Q: What does ML-r2SCAN give for Y2Pd2Hf [Cmmm]?
A: The resistivity ρ at 300 K is 49 μΩ·cm.

Q: What does ML-r2SCAN give for non-crystalline Y0.36Al0.29Si0.26Ta0.09O1.72 (remark: a learned potential made the glass)?
A: The formation energy per atom is -3.32 eV atom⁻¹.

Q: What does ML-r2SCAN give for AgCuZn [P-62m]?
A: The ΔHf is 0.00 eV atom⁻¹.

Task: estimate the ML-r²SCAN+rVV10 result for CuC10N4H4S4Cl2 [P-1, No. 2].
Answer: predicted energy band gap 0.53 eV

Task: estimate the ML-r2SCAN result for the (10-11) facet of Mg2GaCo intermetallic [P6_3/mmc, No. 194].
Answer: WF 3.50 eV

Task: estimate the ML-r²SCAN+rVV10 result for Ti6Te9Os6Se11 [Cm].
Answer: ΔHf -0.63 eV atom⁻¹

Q: What does ML-r²SCAN+rVV10 give for a HfN(100) contact to PtTe2 monolayer?
A: The ideal work of separation (unrelaxed) is 1.59 J/m^2.

Task: estimate the ML-r²SCAN with HSE06 band edges result for a vacant O site (Vac_O) in Lu2O2Te [I4/mmm, No. 139] (remark: further charges may be stable).
Answer: acceptor ionization energy (−1/0) 1.65 eV